A fitted model's guesses for possibly hypothetical materials (not calculations).

| Crystal | Functional | Remark | Formation energy [eV/atom] |
|---|---|---|---|
| amorphous Si0.5Al0.31Zr0.13B0.06O0.779N0.691 | ML-r2SCAN+rVV10 | a learned potential made the glass | -2.15 |
| amorphous (SiO2)0.678(B2O3)0.13(CaO)0.192 | ML-r2SCAN+rVV10 | a learned potential made the glass | -2.95 |
| amorphous Zn38Fe24W21Si17 oxide | ML-r2SCAN+rVV10 | a learned potential made the glass | -2.17 |
| Fe44Mo24Ga21Si11 glass | ML-r²SCAN | a learned potential made the glass | 0.05 |